Predictions of a model fitted to DFT for materials that may not exist (not simulated directly).

| Compound | Theory | Remark | Energy of formation [eV atom⁻¹] |
|---|---|---|---|
| amorphous Se0.82P0.18 | ML-r2SCAN+rVV10 | a learned potential made the glass | 0.06 |
| amorphous Cu0.44B0.26Si0.24C0.06 | ML-DFT (r2SCAN) | a learned potential made the glass | 0.23 |
| amorphous Zr0.61Hf0.32Ba0.07O1.93 | ML-r2SCAN+rVV10 | a learned potential made the glass | -3.68 |
| amorphous Te0.51Sb0.45Ge0.04 | ML-r2SCAN+rVV10 | a learned potential made the glass | 0.04 |
| amorphous Se0.59Ge0.32Si0.09 | ML-r2SCAN+rVV10 | a learned potential made the glass | -0.22 |
| amorphous Mg0.47Si0.44Ge0.09O1.53 | ML-r2SCAN+rVV10 | a learned potential made the glass | -2.85 |
| amorphous Se0.43Te0.29Si0.28 | ML-r2SCAN+rVV10 | a learned potential made the glass | -0.22 |
| amorphous As0.62Ge0.35Te0.03 | ML-r2SCAN+rVV10 | a learned potential made the glass | 0.09 |
| amorphous Sn0.52Si0.38Zr0.1Ox | ML-r2SCAN+rVV10 | a learned potential made the glass | -2.33 |
| amorphous Fe-Si-B (10 at.% Si and 10 at.% B, balance Fe) | ML-DFT (r2SCAN) | a learned potential made the glass | 0.01 |
| amorphous Se0.58Ga0.34Si0.08 | ML-r2SCAN+rVV10 | a learned potential made the glass | -0.54 |
| amorphous silicon aluminum oxynitride (Si0.53Al0.47O1.054N0.474) | ML-r2SCAN+rVV10 | a learned potential made the glass | -2.41 |
| amorphous SnGaInOx (Sn:Ga:In = 61:21:18) | ML-r2SCAN+rVV10 | a learned potential made the glass | -1.80 |
| amorphous Fe56B18W12Hf14 | ML-DFT (r2SCAN) | a learned potential made the glass | 0.04 |
| amorphous silicon yttrium calcium oxynitride (Si0.69Y0.23Ca0.08O0.775N0.687) | ML-r2SCAN+rVV10 | a learned potential made the glass | -2.29 |
| amorphous C65As19H16 at 2.290 g/cm³ | ML-r2SCAN+rVV10 | a learned potential made the glass | 0.39 |
| amorphous C77Si20H3 at 2.629 g/cm³ | ML-r2SCAN+rVV10 | a learned potential made the glass | 0.52 |
| amorphous Si0.51Ti0.26Al0.23O1.89 | ML-r2SCAN+rVV10 | a learned potential made the glass | -3.07 |
| amorphous Co0.56B0.32Fe0.12 | ML-DFT (r2SCAN) | a learned potential made the glass | -0.03 |
| amorphous Te0.63Ge0.29Sb0.08 | ML-r2SCAN+rVV10 | a learned potential made the glass | 0.05 |
| amorphous W0.67Sn0.33O2.67 | ML-r2SCAN+rVV10 | a learned potential made the glass | -2.08 |
| amorphous Co0.91Ga0.09 | ML-DFT (r2SCAN) | a learned potential made the glass | 0.07 |
| amorphous Sb38As18Se44 | ML-r2SCAN+rVV10 | a learned potential made the glass | -0.09 |
| amorphous Te0.44W0.41As0.15 | ML-r2SCAN+rVV10 | a learned potential made the glass | 0.07 |
| amorphous Si71Y29 oxynitride with 70% N | ML-r2SCAN+rVV10 | a learned potential made the glass | -1.88 |
| amorphous H0.55C0.33Nb0.12 (mass density 2.080 g cm⁻³) | ML-r2SCAN+rVV10 | a learned potential made the glass | -0.02 |
| amorphous Ti41Al32Hf27 oxide | ML-r2SCAN+rVV10 | a learned potential made the glass | -3.40 |
| amorphous Hf0.83Nb0.17O2.08 | ML-r2SCAN+rVV10 | a learned potential made the glass | -3.58 |
| amorphous La0.51Si0.44W0.05O1.79 | ML-r2SCAN+rVV10 | a learned potential made the glass | -3.40 |
| amorphous Te35Se65 | ML-r2SCAN+rVV10 | a learned potential made the glass | 0.09 |
| amorphous Ni43As35Ga22 oxide | ML-r2SCAN+rVV10 | a learned potential made the glass | -1.72 |
| amorphous Co0.81Ti0.19 | ML-DFT (r2SCAN) | a learned potential made the glass | -0.03 |